Machine-learning estimates, not calculations

ML-predicted r2SCAN+rVV10 gives P6422 TaSi2(10-10) on Pmn21 Ag3PS4(100) (remark: this method failed a lab check: work of separation) a work of separation of 1.65 J/m^2.

ML-predicted r2SCAN+rVV10 gives P-6m2 MoP(10-10) on F-43m SiC(110) (remark: this method failed a lab check: work of separation) a work of separation of 2.79 J/m^2.

ML-predicted r2SCAN+rVV10 gives orthorhombic SrSn (001) grown on cubic YNiBi (110) (remark: this method failed a lab check: work of separation) a work of separation of 1.33 J/m^2.

ML-predicted r2SCAN+rVV10 predicts that hexagonal PtSn (101̄0) grown on cubic K₂SnCl₆ (110) (remark: this method failed a lab check: work of separation) has a work of separation of 0.35 J/m^2.

ML-predicted r2SCAN+rVV10 predicts that orthorhombic In₄Se₃ (010) grown on cubic HfO₂ (111) has a work of separation of 0.24 J/m^2.

ML-predicted r2SCAN+rVV10 gives cubic Pd₁₃Te₃ (111) grown on cubic Li₂Te (111) (remark: this method failed a lab check: work of separation) a work of separation of 1.38 J/m^2.

ML-predicted r2SCAN+rVV10 predicts that Fm-3m Co2FeAl(111) on Fm-3m CeO2(111) (remark: this method failed a lab check: work of separation) has a work of separation of 2.9 J/m^2.

ML-predicted r2SCAN+rVV10 predicts that orthorhombic YGe₃ (001) grown on hexagonal CdS (101̄0) (remark: this method failed a lab check: work of separation) has a work of separation of 0.85 J/m^2.

ML-predicted r2SCAN+rVV10 gives B2 HoRh (110) grown on scheelite-type ZrGeO₄ (001) (remark: this method failed a lab check: work of separation) a work of separation of 2.37 J/m^2.

ML-predicted r2SCAN+rVV10 gives Fm-3m DyH2(110) on Pnma Co2Si(100) a work of separation of 3 J/m^2.

ML-predicted r2SCAN+rVV10 predicts that Immm Nb3B4(001) on P42/mnm SnO2(100) (remark: this method failed a lab check: work of separation) has a work of separation of 3.7 J/m^2.

ML-predicted r2SCAN+rVV10 predicts that Ru(0001) on Nb2C(01−11) (anti-CdI2 structure) (remark: this method has passed no lab check, and failed one on pairs that react) has a work of separation of 4.81 J/m^2.

ML-predicted r2SCAN+rVV10 predicts that cubic HfN (100) grown on hexagonal Zr (101̄0) has a work of separation of 2.9 J/m^2.

ML-predicted r2SCAN+rVV10 predicts that Pm-3m TiIr3(100) on P63/mmc RhTe(10-10) has a work of separation of 3.21 J/m^2.

ML-predicted r2SCAN+rVV10 gives β-Mo₂N (101) grown on hexagonal NbAu₂ (101̄1) a work of separation of 4.08 J/m^2.

ML-predicted r2SCAN+rVV10 predicts that Fm-3m MgO(100) on Pmn21 AgCd2GaS4(100) has a work of separation of 0.48 J/m^2.

ML-predicted r2SCAN+rVV10 gives Pm-3m Cu3Au(111) on Pnma CoB(001) a work of separation of 3.27 J/m^2.

ML-predicted r2SCAN+rVV10 gives bcc Ra (110) grown on TaN (101̄1) [P6̄2m] a work of separation of 1.48 J/m^2.

ML-predicted r2SCAN+rVV10 predicts that Fd-3m Ag2MoO4(110) on Fm-3m Rb2O(110) has a work of separation of 1.28 J/m^2.

ML-predicted r2SCAN+rVV10 predicts that bcc Nb (110) grown on rhombohedral LaCuO₃ (011̄2) has a work of separation of 7.48 J/m^2.

ML-predicted r2SCAN+rVV10 predicts that hexagonal Mn₅Ge₃ (101̄0) grown on orthorhombic CaTi₂O₄ (001) has a work of separation of 1.56 J/m^2.

ML-predicted r2SCAN+rVV10 gives fluorite-type PtIn₂ (111) grown on rhombohedral NaLuS₂ (0001) (remark: this method failed a lab check: work of separation) a work of separation of 0.56 J/m^2.

ML-predicted r2SCAN+rVV10 predicts that C40 NbGe₂ (101̄0) grown on orthorhombic BaPbO₃ (121) (remark: this method failed a lab check: work of separation) has a work of separation of 3.26 J/m^2.

ML-predicted r2SCAN+rVV10 gives C15 YPt₂ (111) grown on rhombohedral TlSbTe₂ (0001) (remark: this method failed a lab check: work of separation) a work of separation of 1.27 J/m^2.